Approximate values from a learned model for possibly hypothetical materials:

At the ML model of a dielectric-dependent hybrid+SOC level, the K<sub>0.5</sub>Ag<sub>0.5</sub>NbO<sub>3</sub>/SrTiO<sub>3</sub> interface on YGaO<sub>3</sub>(001) (remark: this method failed a lab check) shows an electron barrier from the first layer into the second of 0.68 eV.
According to ML-r²SCAN, LiBaIrF<sub>6</sub> (F-43m) has a predicted band gap of 3.02 eV.
At the ML-PBEsol+U, on the structure from r2SCAN level, MnCd3Ga4Se10 (P4/mbm) shows an electronic permittivity of 6.83.
At the ML-r2SCAN+rVV10 level, amorphous Al62B22Ge11Y5 oxide (remark: a learned potential made the glass) shows a Young's modulus of 120 GPa.
At the ML-r2SCAN+rVV10 with HSE06 band edges level, Ag(111) on YTaO4(010) (M′-fergusonite structure) shows an electron barrier of 1.19 eV.
According to ML-HSE06+SOC, the AlGaAs (Al content 12.5%)/GaAs interface on GaAs<sub>0.375</sub>P<sub>0.625</sub>(001) (remark: this method failed a lab check) has an electron barrier from the first layer into the second of -0.06 eV.
At the ML-r²SCAN level, the ZrGe<sub>2</sub>/AlN (10-10) metal-semiconductor junction shows an interface energy of 1.81 J/m².
According to ML-r2SCAN+rVV10, B<sub>0.53</sub>Hf<sub>0.47</sub>O<sub>1.735</sub> glass (remark: a learned potential made the glass) has a Young's modulus of 93 GPa.
At the ML-r2SCAN+rVV10 level, a C9H10BaNO12(010) slab (P-1) (from the bulk band edges) shows an ionization potential of 6.28 eV.
According to ML-HSE06+SOC, In0.5Ga0.5As/Al0.375Ga0.625As0.8125P0.1875 on ZnS(110) (remark: this method failed a lab check) has an electron barrier from the first layer into the second of 0.44 eV.
According to an ML model of a dielectric-dependent hybrid+SOC, the β-AlIn<sub>0.5</sub>Ga<sub>0.5</sub>O<sub>3</sub>/β-(Al<sub>0.75</sub>Ga<sub>0.25</sub>)<sub>2</sub>O<sub>3</sub> interface on β-Al<sub>0.25</sub>Ga<sub>1.75</sub>O<sub>3</sub>(010) (remark: this method failed a lab check) has a hole barrier from the first layer into the second of 0.12 eV.
At the ML-r²SCAN level, TiSiB (Imma) shows a resistivity at 300 K of 15.6 μΩ cm.